Q: What does ML-r²SCAN, quasi-harmonic to first order give for TiGeO4 in Cmmm?
A: The r²SCAN orientation-averaged coefficient of linear thermal expansion at 300 K is 6.3 ×10⁻⁶ K⁻¹.

Q: What does ML-r²SCAN, quasi-harmonic to first order give for GdAgS in F-43m?
A: The r²SCAN orientation-averaged coefficient of linear thermal expansion at 300 K is 15.1 ×10⁻⁶ K⁻¹.

Task: estimate the ML-r²SCAN, quasi-harmonic to first order result for CaAlO<sub>2</sub>(OH) in P2<sub>1</sub>/c.
Answer: r²SCAN orientation-averaged coefficient of linear thermal expansion at 300 K 9.5 ×10⁻⁶ K⁻¹

Q: What does ML-r²SCAN give for ordered Ta<sub>0.5</sub>Nb<sub>0.5</sub>As in Imm2?
A: The direction-averaged coefficient of linear thermal expansion (CLTE) at 300 K is 6.3 ×10⁻⁶ K⁻¹.